Crystal & Symmetry & Theory & Result \\
\hline
RbTlCdBr4 & P21/m & ML-r²SCAN+rVV10 & electron effective mass m* 0.76 m₀ \\
melt-quenched amorphous Si$_{0.22}$Sb$_{0.34}$P$_{0.09}$Se$_{0.35}$ & - & an ML model of a learned potential & density (d) 4.38 g cm⁻³ \\